Estimated by a model fitted to DFT

At the ML-predicted r2SCAN+rVV10 level, the cubic TiN(100)/orthorhombic ScGe2(010) interface shows a separation work of 1.49 J/m². According to ML-predicted r2SCAN+rVV10, the pyroxene-type BiGaO3(010)/rhombohedral ZnPtF6(01-12) interface has a separation work of 0.43 J/m². According to ML-predicted r2SCAN+rVV10, P4/nmm PrSF(001) on F-43m ZnTe(110) has a separation work of 0.26 J/m². At the ML-predicted r2SCAN+rVV10 level, the fcc Pb(100)/monoclinic Nb2Se(001) interface shows a separation work of 0.84 J/m². According to ML-predicted r2SCAN+rVV10, the cubic AcH2(111)/monoclinic TaSb2(20-1) interface has a separation work of 1.58 J/m². At the ML-predicted r2SCAN+rVV10 level, the bcc Mo(110)/monoclinic As2S3(010) interface (remark: this method failed a lab check: work of separation) shows a separation work of 2.92 J/m². According to ML-predicted r2SCAN+rVV10, the hcp Lu(10-10)/tetragonal Hf2Si(001) interface has a separation work of 3.34 J/m². At the ML-predicted r2SCAN+rVV10 level, the cubic Nb3Pt(110)/orthorhombic LiB3O5(100) interface (remark: this method failed a lab check: work of separation) shows a separation work of 1.62 J/m². At the ML-predicted r2SCAN+rVV10 level, I41/amd ScVO4(100) on Immm Na2PtO2(001) shows a separation work of 0.71 J/m². According to ML-predicted r2SCAN+rVV10, the hexagonal ZrB2(10-11)/CsCl-type ThTe(110) interface has a separation work of 2.09 J/m². At the ML-predicted r2SCAN+rVV10 level, the tetragonal WSi2(001)/β′-NbRu(111) interface shows a separation work of 4.99 J/m². At the ML-predicted r2SCAN+rVV10 level, Fd-3m ZrW2(110) on P-4m2 CdZnTe2(100) [zincblende (110)] (remark: this method failed a lab check: work of separation) shows a separation work of 2.27 J/m². At the ML-predicted r2SCAN+rVV10 level, the hexagonal Nb2AlC(0001)/cubic ZrRh3(100) interface shows a separation work of 5.88 J/m². At the ML-predicted r2SCAN+rVV10 level, the orthorhombic TiGe2(001)/cubic LaNi2(111) interface shows a separation work of 2.81 J/m². According to ML-predicted r2SCAN+rVV10, the hexagonal WC(10-10)/cubic InP(111)B interface (remark: this method failed a lab check: work of separation) has a separation work of 1.94 J/m². At the ML-predicted r2SCAN+rVV10 level, Fm-3m CaO(100) on I-42m Cu2ZnSiTe4(110) shows a separation work of 0.55 J/m². At the ML-predicted r2SCAN+rVV10 level, the monoclinic Co2Al9(001)/L12 HfIr3(100) interface shows a separation work of 7.49 J/m². At the ML-predicted r2SCAN+rVV10 level, the fcc Au(111)/cubic Cs2TeCl6(111) interface (remark: this method failed a lab check: work of separation) shows a separation work of 0.36 J/m². According to ML-predicted r2SCAN+rVV10, P-43m Cu3VSe4(110) on Pnma YScO3(001) has a separation work of 0.98 J/m². At the ML-predicted r2SCAN+rVV10 level, the β-TeO3(01-12)/orthorhombic BaCl2(001) interface shows a separation work of 0.83 J/m². According to ML-predicted r2SCAN+rVV10, the cubic ZnGa2O4(110)/CaFe2O4-type SrY2O4(001) interface has a separation work of 1.27 J/m². At the ML-predicted r2SCAN+rVV10 level, Fm-3m Cu(110) on C2/m AlNbO4(001) (remark: this method failed a lab check: work of separation) shows a separation work of 0.92 J/m². According to ML-predicted r2SCAN+rVV10, an Ir(111)/orthorhombic perovskite-structured LaScO3(100) stack (remark: this method failed a lab check: a work of adhesion's change between two substrates) has an ideal work of separation (W_sep) of 1.62 J/m². At the ML-predicted r2SCAN+rVV10 level, the hexagonal NiSb(0001)/cubic VH2(111) interface shows a separation work of 2.64 J/m². According to ML-predicted r2SCAN+rVV10, I41/amd MoB(001) on Fd-3m C(111) (remark: this method failed a lab check: work of separation) has a separation work of 5.29 J/m². According to ML-predicted r2SCAN+rVV10, the cubic VN(100)/cubic LiZn(110) interface has a separation work of 1.54 J/m². According to ML-predicted r2SCAN+rVV10, the fcc Cu(100)/CsCl-type NdHg(110) interface has a separation work of 2.39 J/m². At the ML-predicted r2SCAN+rVV10 level, the tetragonal Nb3B2(100)/orthorhombic CaAg(001) interface shows a separation work of 2.14 J/m². According to ML-predicted r2SCAN+rVV10, the monoclinic Ir4Si5(001)/cubic GaSb(110) interface (remark: this method failed a lab check: work of separation) has a separation work of 1.57 J/m². At the ML-predicted r2SCAN+rVV10 level, the cubic HfRu(110)/β-Mo2N(001) interface shows a separation work of 3.92 J/m². According to ML-predicted r2SCAN+rVV10, the cubic C(100)/tetragonal Cs2HgO2(101) interface has a separation work of 0.65 J/m². At the ML-predicted r2SCAN+rVV10 level, the B27-TiB(101)/zircon-type TbVO4(110) interface (remark: this method failed a lab check: work of separation) shows a separation work of 2.66 J/m².